Task: estimate the ML-r2SCAN+rVV10 result for the (10-11) surface plane of BaClNRa (R-3m).
Answer: ionization energy 2.4 eV

Q: What does ML-r2SCAN+rVV10 with HSE06 band edges give for monolayer HfSe2 on Ru(0001) (remark: this method failed a lab check)?
A: The Schottky barrier height for electrons is 0.3 eV.

Q: What does ML-DFT (r2SCAN) give for the (1 1 0) surface plane of BrCo₄PS₂ (I-42m)?
A: The ionization energy is 5.4 eV.

Q: What does ML-r2SCAN+rVV10 with HSE06 band edges give for R-3m GeSb2Te4(0001) on P63mc ZnO(0001)A?
A: The valence band offset Ev(film) − Ev(substrate) is 2.1 eV.

Q: What does ML-RPBE give for the (0 2 1) surface plane of Sc₂Ni₄Al₃ intermetallic (Cmce)?
A: The DFT (RPBE) adsorption energy for C* is 1.8 eV.

Q: What does ML-DFT (r2SCAN) give for the interface between PdAs₂ and SiGe (001)?
A: The γ_int is 0.8 J/m^2.

Q: What does ML-r2SCAN+rVV10 with HSE06 band edges give for a film of AlSb (110) (F-43m) on NaCl (100) (Fm-3m), fit 2?
A: The valence band offset Ev(film) − Ev(substrate) is 3.8 eV.

Q: What does ML-hybrid DFT (HSE06) give for KScF₄ (potassium scandium fluoride) (Cmcm)?
A: The predicted energy gap is 8.5 eV.